Machine-learning estimates, not calculations

Within ML-predicted r2SCAN+rVV10, I4/mmm BaO2(001) on Pnma Sb2S3(100) is found to have a work of separation per unit area of 0.3 J/m².
Within ML-predicted r2SCAN+rVV10, the TiSi(110)/KH(100) interface (remark: this method failed a lab check: work of separation) is found to have a work of separation per unit area of 0.95 J/m².
the Pr(0001)/MoC(11$\bar{2}$0) interface was studied in ML-predicted r2SCAN+rVV10, where its work of separation per unit area equals 3.32 J/m².
the W$_2$C(111)/Li(110) interface was studied in ML-predicted r2SCAN+rVV10, where its work of separation per unit area equals 2.68 J/m².
Fm-3m Ag(110) on I-4 Ni3P(110) was studied in ML-predicted r2SCAN+rVV10, where its work of separation per unit area equals 2.05 J/m².
the ThP(100)/BaNb$_7$O$_9$(001) interface was studied in ML-predicted r2SCAN+rVV10, where its work of separation per unit area equals 1.99 J/m².
CuZn(110)/YTaO$_4$($\bar{1}$11) was studied in ML-predicted r2SCAN+rVV10 (remark: this method failed a lab check: a work of adhesion's change between two substrates), where its interface separation energy equals 0.68 J/m².
Within ML-predicted r2SCAN+rVV10, the Ni$_3$S$_2$(21$\bar{3}$1)/CaAg(111) interface is found to have a work of separation per unit area of 1.81 J/m².
CoAl(110)/CaTiO$_3$(001) was studied in ML-predicted r2SCAN+rVV10 (remark: this method failed a lab check: a work of adhesion's change between two substrates), where its interface separation energy equals 1.09 J/m².
the Os(10$\bar{1}$1)/WS$_2$(0001) interface was studied in ML-predicted r2SCAN+rVV10 (remark: this method failed a lab check: work of separation), where its work of separation per unit area equals 1.17 J/m².
the InBi(102)/Zr(0001) interface was studied in ML-predicted r2SCAN+rVV10, where its work of separation per unit area equals 2.28 J/m².
the Si(100)/ScAlN$_2$(010) [wurtzite (10-10)] interface was studied in ML-predicted r2SCAN+rVV10, where its work of separation per unit area equals 2.23 J/m².
the TiB(001)/PbS(100) interface was studied in ML-predicted r2SCAN+rVV10 (remark: this method failed a lab check: work of separation), where its work of separation per unit area equals 2.78 J/m².
the Yb(110)/HfB$_{12}$(110) interface was studied in ML-predicted r2SCAN+rVV10, where its work of separation per unit area equals 3.77 J/m².
Within ML-predicted r2SCAN+rVV10, the Mo$_3$Te$_4$(10$\bar{1}$1)/Nb$_5$Se$_4$(100) interface is found to have a work of separation per unit area of 0.48 J/m².
the Ta(110)/Sm$_2$O$_2$S(01$\bar{1}$1) interface was studied in ML-predicted r2SCAN+rVV10 (remark: this method failed a lab check: work of separation), where its work of separation per unit area equals 2.18 J/m².
Within ML-predicted r2SCAN+rVV10, the V$_3$Sb(110)/Pt(100) interface is found to have a work of separation per unit area of 6.65 J/m².
Within ML-predicted r2SCAN+rVV10, I4/mmm TiAl3(112) on Pm-3m YPt3(110) is found to have a work of separation per unit area of 4.58 J/m².
the Nb(100)/Li$_2$AgSb(100) interface was studied in ML-predicted r2SCAN+rVV10 (remark: this method failed a lab check: work of separation), where its work of separation per unit area equals 2.07 J/m².
the Sn(101)/TbZn(110) interface was studied in ML-predicted r2SCAN+rVV10, where its work of separation per unit area equals 1.92 J/m².
the Pt(110)/TiB(001) interface was studied in ML-predicted r2SCAN+rVV10, where its work of separation per unit area equals 5.65 J/m².
Within ML-predicted r2SCAN+rVV10, Li(110)/Li$_2$O(111) (remark: this method failed a lab check: a work of adhesion's change between two substrates) is found to have an interface separation energy of 0.39 J/m².
Within ML-predicted r2SCAN+rVV10, I4/mmm In(101) on Pnma SnS(100) (remark: this method failed a lab check: work of separation) is found to have a work of separation per unit area of 0.5 J/m².
Within ML-predicted r2SCAN+rVV10, the AlGaN$_2$(100) [wurtzite (11-20)]/tetragonal GeO$_2$(100) interface is found to have a work of separation per unit area of 1.04 J/m².